Rough figures, taken from calculations and perturbed at random

We ran approximate HSE06 on a nearest-neighbor pair of Pt at a Si site and C at a Si site in diamond cubic Si [Fd-3m] and found that its binding energy, neutral complex from neutral partners is 0 eV.